Machine-learning estimates, not calculations

Q: What does ML-predicted r2SCAN+rVV10 give for the Nb(111)/LaMg3(111) interface?
A: The ideal work of separation is 2.8 J/m².

Q: What does ML-predicted r2SCAN+rVV10 give for the ScSi(001)/Mo3Ga(110) interface?
A: The ideal work of separation is 3.6 J/m².

Q: What does ML-predicted r2SCAN+rVV10 give for the Pb(111)/Na4OI2(001) interface (remark: this method failed a lab check: work of separation)?
A: The ideal work of separation is 0.3 J/m².

Task: estimate the ML-predicted r2SCAN+rVV10 result for the SrPd2(111)/hexagonal La(0001) interface.
Answer: ideal work of separation 2.2 J/m²

Task: estimate the ML-predicted r2SCAN+rVV10 result for the ZrRu(100)/Pt5Se4(001) interface.
Answer: ideal work of separation 3.4 J/m²

Q: What does ML-predicted r2SCAN+rVV10 give for the Ta2GaC(0001)/LaZn5(10-10) interface?
A: The ideal work of separation is 3.7 J/m².

Task: estimate the ML-predicted r2SCAN+rVV10 result for Pm-3m ErMg(100) on Pnma Ir2Si(001).
Answer: ideal work of separation 4.2 J/m²

Q: What does ML-predicted r2SCAN+rVV10 give for Pm-3m CoGa(110) on P2/c ZnWO4(010) (remark: this method failed a lab check: work of separation)?
A: The ideal work of separation is 0.8 J/m².

Q: What does ML-predicted r2SCAN+rVV10 give for the fluorite-type CeO2(111)/Re(0001) interface (remark: this method failed a lab check: a work of adhesion's change between two substrates)?
A: The ideal work of separation is 2.2 J/m².

Q: What does ML-predicted r2SCAN+rVV10 give for the TiB(001)/ZrTe(10-10) interface?
A: The ideal work of separation is 1.6 J/m².

Q: What does ML-predicted r2SCAN+rVV10 give for P42/mnm IrO2(100) on P42/mnm RuO2(101)?
A: The ideal work of separation is 3.3 J/m².

Q: What does ML-predicted r2SCAN+rVV10 give for the thortveitite-type Sc2Si2O7(110)/Na(110) interface (remark: this method failed a lab check: a work of adhesion's change between two substrates)?
A: The ideal work of separation is 0.5 J/m².